Properties predicted by machine learning for possibly hypothetical materials (not first-principles results).

We ran ML-DFT (r2SCAN) on Ba2CaZn2 in P4/mbm and found that its bulk modulus B$_0$ is 19.9 GPa.
We ran ML-DFT (r2SCAN) on PdNi$_2$S$_4$ in Imma and found that its bulk modulus B$_0$ is 103 GPa.
We ran ML-DFT (r2SCAN) on Ca$_3$Si$_6$Ni$_2$Rh in I4/mmm and found that its bulk modulus B$_0$ is 99 GPa.
We ran ML-DFT (r2SCAN) on Co$_3$TiSc$_6$SrP$_5$ in P6$_3$/mmc and found that its bulk modulus B$_0$ is 103 GPa.